Estimated by a model fitted to DFT

monoclinic ZrO2, Ag on Zr's site next to a vacancy of O by ML-estimated HSE06 (remark: shallow levels aren't counted) => depth of the +2/+1 level below the CBM 4.71 eV
α-quartz SiO2 (P3221), extra Na atom between lattice sites as a nearest neighbour of the P_O substitutional defect by ML-estimated HSE06 => binding energy of the neutral pair 4.7 eV
elemental silicon (Si), substitutional carbon atom adjacent to vanadium in an interstitial position by ML-HSE06 => binding energy (positive = bound) for neutral defects 0.26 eV
wurtzite AlN (P63mc), As_N-Be_Al complex by estimated HSE06 (remark: shallow levels aren't counted) => ε(0/-1) referenced to the valence band edge 2.29 eV
HfO2, Ru(i) [0], polar orthorhombic by ML-predicted HSE06 => migration enthalpy 1.89 eV
tungstenite (WS2) (P63/mmc), B_W-K_i complex by ML-HSE06 => association energy for B_W(-1) + K_i(+1) → B_W–K_i(0) 0.86 eV
HfZrO4 (Pc), nearest-neighbour configuration of Br on the O sublattice and substitutional In on the Zr site, an ordered alloy by ML-predicted HSE06 => fixed-charge binding energy for Br_O(+1) + In_Zr(-1) → Br_O–In_Zr(0) 0.6 eV
rutile GeO2, Be at a Ge site paired with Si replacing a Ge atom by surrogate HSE06 => energy released by the reaction Be_Ge(0) + Si_Ge(0) → Be_Ge–Si_Ge(0) 0.33 eV
CaF2 (Fm-3m), Be atom at an interstitial site paired with a F_i interstitial by ML-HSE06 => binding energy (positive if they attract) (Be_i(+2) + F_i(-1) → Be_i–F_i(+1)) 1.68 eV
zinc-blende SiGe, C_Si-Se_Ge complex, an ordered alloy by ML-HSE06 => energy gain upon C_Si(0) + Se_Ge(+2) → C_Si–Se_Ge(+2) -0.14 eV
tetragonal SrTiO3, Sc_Ti substitutional defect in the first coordination shell of a single Cl interstitial by ML-predicted HSE06 => association energy for Sc_Ti(-1) + Cl_i(0) → Sc_Ti–Cl_i(-1) 0.09 eV
θ-Al2O3, Ba_Al-Zr_Al pair by surrogate HSE06 (remark: shallow levels aren't counted) => transition level for 0/-1 relative to the VBM 5.8 eV
wurtzite GaN, Mn_Ga-Ti_Ga complex by ML-estimated HSE06 => stabilization energy of the pair in Mn_Ga(0) + Ti_Ga(+1) → Mn_Ga–Ti_Ga(+1) 0.2 eV
germanium, substitutional Ba on the Ge site next to F at an interstitial site by ML-predicted HSE06 => neutral binding energy 1.44 eV
2H-MoS2, first-neighbour pair formed by Hf substituting for Mo and one Mo atom in place of a host S atom by estimated HSE06 (remark: shallow levels aren't counted) => ε(0/-1) − E_V 0.43 eV
β-Si3N4, single Ca atom replacing Si paired with the H_i defect at nearest-neighbour distance by estimated HSE06 => energy gain upon Ca_Si(0) + H_i(+1) → Ca_Si–H_i(+1) 1.26 eV
wurtzite BeO, La substituting for Be adjacent to the Ga_Be substitutional defect by ML-predicted HSE06 (remark: shallow levels aren't counted) => ε(+2/0) above the valence band maximum 6.4 eV
anatase (TiO2), Te at a site normally held by O paired with an interstitial Ti atom at nearest-neighbour distance by ML-predicted HSE06 (remark: shallow levels aren't counted) => transition level above valence band (+8/+6) 1.16 eV
4H-SiC, N(i), q = -2 by ML-HSE06 => migration barrier 2.26 eV
crystalline InGaZnO4, with Ga and Zn ordered in rows, Re substituting for Ga immediately neighbouring Ti at a site normally held by Zn by surrogate HSE06 (remark: shallow levels aren't counted) => transition level above valence band (+3/+2) 2.18 eV
MgO (Fm-3m), +1 state of Sb interstitial, rock-salt by ML-estimated r2SCAN => diffusion barrier 0.81 eV
bixbyite In2O3 (Ia-3), Co_i interstitial beside a vacant In site by ML-estimated HSE06 (remark: shallow levels aren't counted) => ε(+2/+1) referenced to the valence band edge 1.06 eV
Au (Fm-3m), Cu_Au with a neighbouring V_Au, fcc by ML-estimated r2SCAN => rate-limiting migration barrier 0.6 eV
bixbyite Sc2O3, 0 state of Pd atom at an interstitial site by ML-estimated r2SCAN => kinetic barrier to long-range diffusion 0.97 eV
rhombohedral lithium tantalate (R3c, rhombohedral), interstitial vanadium diffusion, +2 charge state by estimated r²SCAN => migration barrier 2.02 eV
BAs (F-43m), +2 state of the interstitial Si atom, zinc-blende by ML-estimated r2SCAN => migration enthalpy 1.43 eV
β-Ga2O3, one Al atom in place of a host Ga atom immediately neighbouring interstitial Ni by ML-predicted HSE06 => E_B (neutral) 0.05 eV
wurtzite ZnO (P63mc), complex of sodium at a zinc site and sodium at a zinc site by ML-estimated HSE06 (remark: shallow levels aren't counted) => E_C − ε(-1/-2) 2.04 eV
hexagonal La2O3 (P-3m1), Se on O's site next to interstitial C by ML-HSE06 (remark: shallow levels aren't counted) => ε(0/-2) above the valence band maximum 3.67 eV
BN (F-43m), Pd interstitial, q = +1, zinc-blende by ML-predicted r2SCAN => diffusion barrier 1.16 eV
bulk 2H-WSe2, Be substituting for W paired with interstitial N by estimated HSE06 => binding energy (positive if they attract) (Fermi level at the conduction band's bottom) 1.15 eV
CuAu-I ordered InGaAs2 (P-4m2), nearest-neighbor pair of a Ni interstitial and Te substituting for As, an ordered alloy by surrogate HSE06 => binding energy associated with Te_As(+1) + Ni_i(0) → Te_As–Ni_i(+1) 0.07 eV